Values estimated by a neural network for real and hypothetical materials (not calculations)

| compound | space group | case | functional | remark | result |
|---|---|---|---|---|---|
| tetragonal Sr2Pt4InCu3 | P-4m2 | - | ML-DFT (r2SCAN) | - | plasma frequency 3.9 eV |
| a-SiScON (28.1 at.% Si, 10.9 at.% Sc, 37.8 at.% O and 23.2 at.% N) | - | - | ML-DFT (r2SCAN) | a learned potential made the glass | formation energy -2.3 eV/atom |
| amorphous hafnium magnesium zirconium oxide (Hf0.68Mg0.19Zr0.13O1.81) | - | - | ML-r2SCAN+rVV10 | a learned potential made the glass | Young's modulus 146 GPa |
| Sr5Sc2Ga3Bi3O20 | C2/c | at 300 K | ML-DFT (r2SCAN) | - | isotopically pure lattice thermal conductivity 2.3 W/(m K) |
| Ba3NbIn3TeO13 | P-1 | (1-20) surface | ML-DFT (r2SCAN) | - | ionization energy 5.5 eV |
| cubic Sc2LuRuO6 | Fm-3m | - | ML-DFT (r2SCAN) | without LO-TO splitting | top optical phonon 710 cm-1 |
| Nb2AlC(0001) contact on Li2AgSb(110) | - | - | ML-r2SCAN+rVV10 with HSE06 band edges | this method failed a lab check | electron barrier 0.6 eV |
| orthorhombic Zr2Y | Pnma | - | ML-DFT (r2SCAN) | - | plasma frequency 2.7 eV |
| tetragonal Ti2CoCu | P4/mmm | (110) facet | an ML model of the study of adsorption in HSE06 (starting from r2SCAN's structures) | - | adsorption energy of N by HSE06 -2.7 eV |
| orthorhombic Hf11ZrNi12 | Imm2 | - | ML-r2SCAN, from the Fermi surface | - | mean plasma frequency 3.0 eV |
| rhombohedral PbZn2 | R-3 | - | ML-HSE06+D3 | - | energy of formation 0.1 eV/atom |
| orthorhombic GaPoBr | Pnnm | - | ML-hybrid DFT (HSE06) | - | predicted band gap 2.1 eV |
| Sr2TiGa4O10 | Cm | - | ML-DFT (r2SCAN) | - | static permittivity 17 |
| monoclinic BiAlCl6 | P2_1/c | - | ML-r2SCAN+rVV10 | without LO-TO splitting | top optical phonon 520 cm-1 |
| InGeSe | R-3m | Br on Se's site | ML-hybrid DFT (HSE06) | further charges may be stable | transition level above valence band (+1/0) 0.8 eV |
| amorphous SiO2/HfO2 gate stack with 75% Al–25% Tc oxide dipole layer | - | - | ML-DFT (r2SCAN) | a learned potential made the glass; this method failed a lab check; the HfO2 is largely crystalline | threshold shift 0.04 V |
| triclinic Ba5Tm2Ni3W2O17 | P-1 | - | ML-r2SCAN+U+rVV10 | - | hole mass 4 m_e |
| AgBi4Mg2O4F9 | Cmc21 | - | an ML model of a calculation of effective masses (r2SCAN on HSE06's structure, without spin-orbit coupling) | - | mean hole mass 11 mₑ |
| AlSb/Al0.1875Ga0.8125As0.8125Sb0.1875 heterostructure (substrate: InAs(001)) | - | - | ML-HSE06 with spin–orbit coupling | this method failed a lab check | electron barrier from the first layer into the second -0.9 eV |
| tetragonal ZnCdSi2N4 | I-4 | missing nitrogen atom | ML-hybrid DFT (HSE06) | further charges may be stable | transition level above valence band (0/-1) 3.5 eV |
| amorphous silicon aluminum indium oxide (Si0.42Al0.33In0.25O1.71) | - | - | ML-r2SCAN+rVV10 | a learned potential made the glass | Young's modulus 93 GPa |
| ZnSnSbAs | Cc | In on Sn's site, in the growth that favours it most | ML-r2SCAN+rVV10 with HSE06 band edges | further charges may be stable | formation energy with Fermi level in mid gap 0.1 eV |
| CaNb2O6(100)/trigonal La2O3(0001) interface | - | - | ML-r2SCAN+rVV10 with HSE06 band edges | - | valence offset (film less substrate) -0.6 eV |
| orthorhombic Tm2TiO5 | Cmcm | chlorine interstitial | an ML model of the study of a defect (r2SCAN, against HSE06's band edges) | further charges may be stable | defect's formation energy in mid-gap, under the growth that favours it 1.6 eV |